# Learned estimates of DFT results for real and hypothetical materials

- Fm-3m NaCl(100) on Pbam Bi2Al4O9(010): ML-r2SCAN+rVV10 (remark: this method failed a lab check) work per unit area to separate the interface into two free surfaces 0.2 J/m2
- CuGaS2(103) (I-42d)/BaHfN2(001) (P4/nmm) stack, coincidence cell 2: ML-r2SCAN+rVV10 (remark: this method failed a lab check) work per unit area to separate the interface into two free surfaces 0.9 J/m2
- NaCl(110) (Fm-3m)/La2Zr2O7(110) (Fd-3m) stack, coincidence cell 2: ML-r2SCAN+rVV10 (remark: this method failed a lab check) work per unit area to separate the interface into two free surfaces 0.5 J/m2
- PtSn2(110) (Fm-3m)/IrO2(110) (P4_2/mnm) stack: ML-r2SCAN+rVV10 (remark: this method failed a lab check) work per unit area to separate the interface into two free surfaces 2.0 J/m2
- PdCu3(110) (Pm-3m)/AgCoO2(0001) (P6_3/mmc) stack: ML-r2SCAN+rVV10 (remark: this method failed a lab check) work per unit area to separate the interface into two free surfaces 2.7 J/m2
- SrTiO3(100) (Pm-3m)/Si(100) (Fd-3m) stack, coincidence cell 2: ML-r2SCAN+rVV10 (remark: this method failed a lab check) work per unit area to separate the interface into two free surfaces 1.8 J/m2
- Bi2O2Se(103) (I4/mmm)/Mg(10-10) (P6_3/mmc) stack, coincidence cell 4: ML-r2SCAN+rVV10 (remark: this method failed a lab check) work per unit area to separate the interface into two free surfaces 1.5 J/m2
- PbTiO3(110) (Pm-3m)/ZrO2(110) (P2_1/c) stack: ML-r2SCAN+rVV10 (remark: this method failed a lab check) work per unit area to separate the interface into two free surfaces 1.8 J/m2
- PbI2(0001) (P6_3mc) [4H polytype]/Bi2O2Se(103) (I4/mmm) stack: ML-r2SCAN+rVV10 (remark: this method failed a lab check) work per unit area to separate the interface into two free surfaces 0.3 J/m2
- CaAg(010) (Cmcm)/AlInP2(112) (P-4m2) [zincblende (110)] stack: ML-r2SCAN+rVV10 (remark: this method failed a lab check) work per unit area to separate the interface into two free surfaces 1.4 J/m2
- YPt2(111) (Fd-3m)/SrZrO3(001) (Pnma) stack: ML-r2SCAN+rVV10 (remark: this method failed a lab check) work per unit area to separate the interface into two free surfaces 2.2 J/m2
- ScGe2(010) (Cmcm)/Ca2Nb2O7(110) (Fd-3m) stack: ML-r2SCAN+rVV10 (remark: this method failed a lab check) work per unit area to separate the interface into two free surfaces 1.1 J/m2